Estimates for ideal, clean interfaces

We ran surrogate r2SCAN+rVV10 on YSe(100) deposited on BaPd(010) and found that its ideal work of separation is 0.59 J m⁻².

We ran surrogate r2SCAN+rVV10 on NbO(100) deposited on As2Se3(010) (remark: this method failed a lab check: work of separation) and found that its ideal work of separation is 2.31 J m⁻².

We ran surrogate r2SCAN+rVV10 on CoGa(110) deposited on Y2BiO2(103) and found that its ideal work of separation is 1.52 J m⁻².

When CdAs2O6(10-11) deposited on HgCdTe2(100) [zincblende (110)] is calculated with surrogate r2SCAN+rVV10, the ideal work of separation is 0.48 J m⁻².

We ran surrogate r2SCAN+rVV10 on Nb3Ge(100) deposited on ScAs(100) and found that its ideal work of separation is 1.97 J m⁻².

We ran surrogate r2SCAN+rVV10 on Al3Sc(111) in contact with tetragonal zirconia-structured ZrO2(001) (remark: this method failed a lab check: a work of adhesion's change between two substrates) and found that its ideal work of separation is 1.31 J m⁻².

When P4/nmm ZrSiSe(001) on F-43m NiMnSb(100) is calculated with surrogate r2SCAN+rVV10, the ideal work of separation is 1.32 J m⁻².

When Pm-3m NiAl(110) on Fm-3m CdO(100) is calculated with surrogate r2SCAN+rVV10 (remark: this method failed a lab check: work of separation), the ideal work of separation is 1.4 J m⁻².

We ran surrogate r2SCAN+rVV10 on TaN(10-10) [P-62m] deposited on FeNi3(111) and found that its ideal work of separation is 3.81 J m⁻².

When Ni3Si(111) deposited on ZrH2(112) is calculated with surrogate r2SCAN+rVV10, the ideal work of separation is 2.82 J m⁻².

When TiW(100) [bcc (100)] deposited on GaSb(110) is calculated with surrogate r2SCAN+rVV10 (remark: this method failed a lab check: work of separation), the ideal work of separation is 2.71 J m⁻².

When CuMnAs(001) deposited on Y2BiO2(001) is calculated with surrogate r2SCAN+rVV10, the ideal work of separation is 2.57 J m⁻².

When SiC(110) [F-43m] deposited on LaOS(201) is calculated with surrogate r2SCAN+rVV10, the ideal work of separation is 1.84 J m⁻².

When cubic ZnS(110) deposited on CsS(011) is calculated with surrogate r2SCAN+rVV10, the ideal work of separation is 0.25 J m⁻².

When P-6m2 NbN(10-10) on Fm-3m Co2MnSi(110) is calculated with surrogate r2SCAN+rVV10, the ideal work of separation is 2.28 J m⁻².

When P213 RhSi(110) on Fm-3m Mg2Si(110) is calculated with surrogate r2SCAN+rVV10 (remark: this method failed a lab check: work of separation), the ideal work of separation is 2.16 J m⁻².

When LaMg(110) deposited on HfRu(111) is calculated with surrogate r2SCAN+rVV10, the ideal work of separation is 3.41 J m⁻².

We ran surrogate r2SCAN+rVV10 on Fe3C(010) deposited on InPO4(010) (remark: this method failed a lab check: work of separation) and found that its ideal work of separation is 1.88 J m⁻².

We ran surrogate r2SCAN+rVV10 on Li(100) deposited on Nb4N5(100) and found that its ideal work of separation is 2.54 J m⁻².

We ran surrogate r2SCAN+rVV10 on ZnCr2O4(100) deposited on PdSe2(001) and found that its ideal work of separation is 0.58 J m⁻².

When SrMg(110) deposited on WSi2(001) is calculated with surrogate r2SCAN+rVV10, the ideal work of separation is 2.42 J m⁻².

We ran surrogate r2SCAN+rVV10 on FeSi(100) deposited on Tm2O2S(0001) and found that its ideal work of separation is 1.73 J m⁻².

We ran surrogate r2SCAN+rVV10 on Fm-3m LaMg3(100) on C2/m NbTe2(20-1) and found that its ideal work of separation is 1.47 J m⁻².

We ran surrogate r2SCAN+rVV10 on Nb2O5(001) deposited on SnO2(100) and found that its ideal work of separation is 1.03 J m⁻².

When TiNb3O6(10-11) deposited on Na2O(110) is calculated with surrogate r2SCAN+rVV10, the ideal work of separation is 2.28 J m⁻².

When ZrH2(101) deposited on RuSb2(010) is calculated with surrogate r2SCAN+rVV10 (remark: this method failed a lab check: work of separation), the ideal work of separation is 1.58 J m⁻².

We ran surrogate r2SCAN+rVV10 on R32 Ni3S2(21-31) on P-421m BaTe3(101) (remark: this method failed a lab check: work of separation) and found that its ideal work of separation is 0.66 J m⁻².

When CuPd(110) in contact with Si-terminated Mo3Si(110) is calculated with surrogate r2SCAN+rVV10 (remark: this method has passed no lab check, and failed one on pairs that react), the ideal work of separation is 3.8 J m⁻².

When cubic GaN(110) deposited on CoAl2O4(110) is calculated with surrogate r2SCAN+rVV10, the ideal work of separation is 2.03 J m⁻².

We ran surrogate r2SCAN+rVV10 on CoSi2(110) deposited on CaGe2O5(10-1) (remark: this method failed a lab check: work of separation) and found that its ideal work of separation is 2.09 J m⁻².

When Zr3Te(100) deposited on cubic CdS(100) is calculated with surrogate r2SCAN+rVV10 (remark: this method failed a lab check: work of separation), the ideal work of separation is 2.64 J m⁻².

We ran surrogate r2SCAN+rVV10 on AuSn(10-10) deposited on CaGeN2(001) (remark: this method failed a lab check: work of separation) and found that its ideal work of separation is 1.42 J m⁻².